# Values estimated by a neural network for known or invented materials (not simulated directly)

compound & space group & case & functional & remark & result \\
\hline
PdSi$_{3}$Be$_{4}$ (102) & I-42m, no. 121 & - & ML-DFT (r2SCAN) & - & E$_{surf}$ 0.96 J/m2 \\
Sn(100) contact to monolayer ZrS$_{3}$ & - & - & ML-r2SCAN+rVV10 & - & work of adhesion W$_{adh}$ for rigid separation 0.36 J/m2 \\
MgTi4Se8 & C2/m & - & ML-DFT (r2SCAN) & - & B$_{0}$ 44.5 GPa \\
Rb2CuBiSe4 & I-4 & - & ML-hybrid DFT (HSE06) & - & ΔE$_{f}$ -0.63 eV/atom \\
hexagonal Hf(0001)/antiperovskite Ti$_{3}$InN(111) interface, coincidence cell 2 & - & - & ML-r2SCAN+rVV10 & this method failed a lab check & work of interfacial separation 4.37 J/m2 \\
Ti-Ir-Ga compound Ti$_{3}$Ir$_{2}$Ga & P4/mmm, no. 123 & (001)-oriented surface & ML-DFT (r2SCAN) & - & E$_{vac}$ − E$_{F}$ 4.22 eV \\
Y$_{2}$Zn$_{3}$In$_{4}$Ga$_{3}$Cu$_{2}$ (210) & P4/mbm, no. 127 & - & ML-DFT (r2SCAN) & - & E$_{vac}$ − E$_{F}$ 4.11 eV \\
cadmium selenide (CdSe) & F-43m, no. 216 & temperature: 300 & ML-DFT (r2SCAN) & - & κ$_{L}$ (avg., isotopically pure, 300 K, r2SCAN-BTE) 8.1 W/m·K \\
niobium tungsten cobalt carbide (Nb$_{2}$W$_{4}$Co$_{3}$C$_{3}$) & C2/c, no. 15 & - & ML-DFT (r2SCAN) & - & plasma frequency ω$_{p}$ 2.12 eV \\
CuAu(101) on ZrO2(111) (baddeleyite structure) & - & - & ML-r2SCAN+rVV10 & this method failed a lab check & work of separation (WoS) 0.85 J/m2 \\
Ag$_{2}$AlBO$_{4}$ & Pc, no. 7 & - & ML-DFT (r2SCAN) & - & B$_{0}$ 153 GPa \\
Pm6TiCu4GeO17 & P-1 & - & ML-r2SCAN+U and HSE06 & - & static dielectric constant ε$_{0}$ 22.8 \\
Ga7BN8 & Cm & Cr on Ga's site & ML-r2SCAN with HSE06 band edges & further charges may be stable & ε(0/-1) − E$_{v}$ 3.14 eV \\
TaAlMo9Pd2Au2 & R3m, #160 & - & ML-DFT (r2SCAN) & without LO-TO splitting & top zone-centre optical mode 311 1/cm \\
Sr3Ca10Mg2Ir5 & P6/mmm & - & ML-DFT (r2SCAN) & - & estimated band gap 0.00 eV \\
YPt$_{3}$ deposited on InAlP$_{2}$(001) & - & - & ML-DFT (r2SCAN) & - & interface energy E$_{int}$ 0.02 J/m2 \\
NiAl(110) on LaGaO3(100) (orthorhombic perovskite structure) & - & - & ML-r2SCAN+rVV10 & this method failed a lab check & work of separation (WoS) 1.51 J/m2 \\
CuGeF$_{6}$ & Cm, no. 8 & - & ML-DFT (r2SCAN) & without LO-TO splitting & top zone-centre optical mode 670 1/cm \\
Sr$_{5}$Mg$_{7}$Ti$_{7}$Cu$_{14}$O$_{32}$ & Pmn2$_{1}$, no. 31 & - & ML-DFT (r2SCAN) & - & ε$_{∞}$ (r2SCAN) 5.53 \\
PbSi2O6 & C2/c & (110) surface & ML-DFT (r2SCAN) & - & E$_{vac}$ − E$_{VBM}$ 7.54 eV \\
Ca3SrNi4(SO4)8 & P-1 & - & ML-r2SCAN+U & - & estimated band gap 4.30 eV \\
Zr-Pd compound Zr$_{2}$Pd$_{3}$ & Fdd2, no. 43 & (101)-oriented surface & ML-DFT (r2SCAN) & - & r2SCAN-calculated hydrogen adsorption energy ΔE_H -0.86 eV \\
aluminum iron platinum oxide (Al$_{4}$Fe$_{2}$Pt$_{3}$O$_{15}$) & C2/m, no. 12 & - & ML-r2SCAN, quasi-harmonic to first order & - & α$_{V}$/3 at 300 K (r2SCAN) 4.2 ppm/K \\
C$_{8}$H$_{18}$N$_{4}$O$_{5}$ (20-1) & C2, no. 5 & - & ML-DFT (r2SCAN) & - & E$_{vac}$ − E$_{VBM}$ 5.56 eV \\
Ir-Al compound Ir$_{5}$Al & Pnma, no. 62 & - & ML-DFT (r2SCAN) & - & estimated band gap 0.00 eV \\
ordered TiSe$_{0.75}$S$_{0.25}$ & P-6m2, no. 187 & - & ML-DFT (r2SCAN) & - & plasma frequency ω$_{p}$ 1.54 eV \\
K3CrO4 & P212121 & - & ML-r2SCAN+U & without LO-TO splitting & top zone-centre optical mode 848 1/cm \\
scandium chromium nitride (Sc$_{5}$CrN$_{6}$) & Pnnm, no. 58 & - & ML-DFT (r2SCAN) & - & B$_{0}$ 217 GPa \\
gallium-antimony-selenium glass (14 at.% Ga, 62 at.% Sb and 24 at.% Se) & - & - & ML-DFT (r2SCAN) & a learned potential made the glass & static dielectric constant ε$_{0}$ 34.8 \\
Al$_{27.8}$Nb$_{5.9}$Si$_{5.5}$O$_{47.4}$N$_{13.4}$ glass & - & - & ML-r2SCAN with HSE06's shift & a learned potential made the glass; this method failed a lab check & estimated optical gap E$_{opt}$ from Tauc extrapolation 3.92 eV \\
lithium manganese rhodium oxide (Li$_{4}$MnRhO$_{6}$) & C2, no. 5 & - & ML-r2SCAN+U & - & m$_{e}$* 8.5 mₑ \\
Ni$_{2}$Ge deposited on Si(100) & - & - & ML-r2SCAN with HSE06 band edges & this method failed a lab check & n-type SBH 0.53 eV \\